Neural-network predictions for known or invented materials

Compound  Functional  Remark  Ideal work of separation [J/m²]
Cu(001) on top of ZrO2(100) (polar orthorhombic hafnia structure)  ML-r2SCAN+rVV10  this method failed a lab check  1.1
W(110) on top of IrO2(110) (rutile structure)  ML-r2SCAN+rVV10  this method failed a lab check  4.1
In(101) on top of SnO2-terminated BaSnO3(001) (cubic perovskite structure)  ML-r2SCAN+rVV10  this method failed a lab check  1.2
Re(0001) on Zr-ended Zr2SnC(0001) (211 MAX structure)  ML-r2SCAN+rVV10  this method failed a lab check  4.7
Sb(0001) on top of ReO3(110) (rhenium trioxide structure)  ML-r2SCAN+rVV10  this method failed a lab check  0.4
TiAl(101) on top of B-terminated TaB2(0001) (aluminium diboride structure)  ML-r2SCAN+rVV10  this method failed a lab check  4.3
Pd(111) on top of ZrC(001) (rock salt structure)  ML-r2SCAN+rVV10  this method failed a lab check  3.2
Pb(001) on top of C-terminated Ti3AlC(001) (antiperovskite structure)  ML-r2SCAN+rVV10  this method failed a lab check  1.4